* Ca3Mn3MoWO11 (P-6c2): ML-r2SCAN+U gap to the next-higher conduction band in the same spin channel 0.06 eV